A fitted model's guesses for materials that may not exist.

AlHf₆N₈ (Fm3̄m) was studied in ML-r2SCAN meta-GGA, where its Θ_D equals 577 K. BaGa₂In₂ (I4/mmm) was studied in ML-r2SCAN meta-GGA, where its Θ_D equals 238 K. Ba₂CuIn₃ (Cm) was studied in ML-r2SCAN meta-GGA, where its Θ_D equals 171 K. Ti₄Nb₅In₂ (C2/m) was studied in ML-r2SCAN meta-GGA, where its Θ_D equals 309 K. Within ML-r²SCAN+rVV10, Ge₄H₁₀Cl₃P₂O₂U (P1̄) is found to have a Θ_D of 178 K. Pd₅P (R32) was studied in ML-r2SCAN meta-GGA, where its Θ_D equals 244 K. Within ML-r2SCAN meta-GGA, CaLaAl₃O₇ (Cmm2) is found to have a Θ_D of 542 K. Within ML-r2SCAN meta-GGA, Nd₃GaO₆ (Cmc2₁) is found to have a Θ_D of 395 K. NiO₃Cu₂ (P4̄m2) was studied in ML-r2SCAN meta-GGA, where its Θ_D equals 432 K. NaScP₂S₆ (P1̄) was studied in ML-r2SCAN meta-GGA, where its Θ_D equals 299 K. La₂ScRh₄As₃ (P4̄m2) was studied in ML-r2SCAN meta-GGA, where its Θ_D equals 275 K. Within ML-r2SCAN meta-GGA, Ca₁₁Ru₂S₁₀ (Cm) is found to have a Θ_D of 408 K. Within ML-r2SCAN meta-GGA, HfRe (Pm3̄m) is found to have a Θ_D of 290 K. Within ML-r2SCAN meta-GGA, AgTeO₄ (P2₁/c) is found to have a Θ_D of 450 K. Sc2OsGa (P4/mmm) was studied in ML-r2SCAN meta-GGA, where its Θ_D equals 365 K. Na₆V₂O₅(AsO₄)₂ (C2/c) was studied in ML-r2SCAN meta-GGA, where its Θ_D equals 407 K.